# Approximate values from a learned model for possibly hypothetical materials

hexagonal Ta2AlC(0001)/tetragonal zinc thiogallate (100) by ML-r²SCAN+rVV10 with HSE06 band edges (remark: this method failed a lab check) => ΦBn 1.8 eV
Pm-3m ScPt3(100) on Fm-3m RbF(100) by ML-r²SCAN+rVV10 with HSE06 band edges (remark: this method failed a lab check) => ΦBn 1.0 eV
fluorite-type nickel disilicide (110)/tetragonal potassium tetrafluoroaluminate (102) by ML-r²SCAN+rVV10 with HSE06 band edges (remark: this method failed a lab check) => ΦBn 3.2 eV
rhombohedral Zr3O(11-23)/tetragonal Ba2HfS4(001) by ML-r²SCAN+rVV10 with HSE06 band edges (remark: this method failed a lab check) => ΦBn -1.0 eV
1T-PtTe2(0001)/monoclinic ScAl3N4(010) [wurtzite (11-20)] by ML-r²SCAN+rVV10 with HSE06 band edges (remark: this method failed a lab check) => ΦBn 3.2 eV
P-6m2 WC(11-20) on Fm-3m SrO(100) by ML-r²SCAN+rVV10 with HSE06 band edges (remark: this method failed a lab check) => ΦBn 1.1 eV
titanium disilicide (010) (Cmcm)/tetragonal tin dioxide (100), fit 2 by ML-r²SCAN+rVV10 with HSE06 band edges (remark: this method failed a lab check) => ΦBn -0.5 eV
cubic yttrium phosphide (100)/tetragonal barium trisulfide (100) by ML-r²SCAN+rVV10 with HSE06 band edges (remark: this method failed a lab check) => ΦBn 1.0 eV